crystal	space group	case	method	specific surface energy [J m-2]
Zr2Ir2GeTe (001)	P-4m2	-	ML-DFT (r2SCAN)	1.80
AlHf3C4 (310)	Pm-3m	-	ML-DFT (r2SCAN)	1.92
Y2GeSe (001)	I41/amd	-	ML-DFT (r2SCAN)	0.74
O4MnGaAl2 (201)	P4/mmm	-	ML-DFT (r2SCAN)	1.02
Na3Sc3Zr2O6N2	R-3m	(10-17) surface	ML-DFT (r2SCAN)	1.01
Nb18Co2NiAu3 (012)	Pca21	-	ML-DFT (r2SCAN)	2.46
RbI7 (011)	Cmcm	-	ML-r2SCAN+rVV10	0.15
CaCuIn3 (001)	Pmma	-	ML-r2SCAN+rVV10	0.89
ferric oxyhydroxide (11-1)	Cm	-	ML-r2SCAN+U+rVV10	0.89
C4H8Cl2CoO2 (11-2)	C2/c	-	ML-DFT (r2SCAN)	0.14
NbO2I (401)	Cm	-	ML-DFT (r2SCAN)	0.19
YMo2N5 (001)	Pbcn	-	ML-DFT (r2SCAN)	1.02